ML-r2SCAN gives RbLi(SSe₄)₂ [P-1] a hole mass of 1.57 m_e.

ML-r2SCAN predicts that manganese indium nickel oxide (Mn₃In₂Ni₄O₁₂) [P1] has a hole mass of 4.2 m_e.

ML-r²SCAN+rVV10, without spin-orbit coupling, averaged at 300 K, over all directions predicts that CaSr₂Mn₂(CN₂)₅ [P-1] has a mean hole mass of 3.9 mₑ.

ML-r²SCAN+rVV10 predicts that C₇H₇LaN₂O₈ [P-1] has a hole mass of 11.0 m_e.

ML-r²SCAN+rVV10 predicts that sodium actinium sulfide (NaAcS₂) [R-3m] has a hole mass of 1.81 m_e.

ML-r²SCAN+rVV10 gives C₂H₄N₄ [Cc] a hole mass of 7.7 m_e.

ML-r²SCAN+rVV10 gives B₄₆H₂₆Cl₆ [P-1] a hole mass of 7.7 m_e.

ML-r²SCAN+rVV10 gives PuAl₂P₂Cl₉ [Cc] a hole mass of 41 m_e.

ML-r²SCAN+U gives strontium nickel oxide (SrNi₂O₄) [P2/c] a hole mass of 2.69 m_e.

ML-r²SCAN+rVV10, without spin-orbit coupling, averaged at 300 K, over all directions predicts that RaScAuS3 [Cmcm] has a mean hole mass of 0.69 mₑ.

ML-r²SCAN+rVV10 predicts that C14H16NiCa2P2Se4 [P-1] has a hole mass of 7.1 m_e.

ML-r2SCAN gives CsCuC2N10O4 [P-1] a hole mass of 14.2 m_e.